Machine-learning estimates, not calculations

[estimated HSE06] bulk 2H-WS2, F_S-P_S pair (remark: shallow levels aren't counted): 0/-1 level below the conduction band minimum = 0.34 eV